Q: What does ML-DFT-r2SCAN give for the Zr₆RuRh₅ (110) surface (Cmmm, orthorhombic)?
A: The WF is 3.6 eV.

Q: What does ML-r2SCAN+rVV10 give for CsTlHgBr₆ (P312, trigonal)?
A: The average lattice thermal conductivity κ_L at room temperature without isotope scattering (Boltzmann transport equation, r2SCAN) is 0.31 W m⁻¹ K⁻¹.

Task: estimate the ML-r2SCAN and HSE06 result for Ca₂Al₂Ge₂Te (F-43m, cubic).
Answer: ε(0) 19

Q: What does ML-DFT-r2SCAN give for the Nd₂InN₃ (120) surface (Pnma, orthorhombic)?
A: The γ_surf is 1.1 J m⁻².